Machine-learning estimates, not calculations

1. cubic lanthanum(100) on a neodymium diselenide (100) substrate: surrogate r²SCAN+rVV10 (remark: this method failed a lab check: work of separation) separation work 1.82 J/m²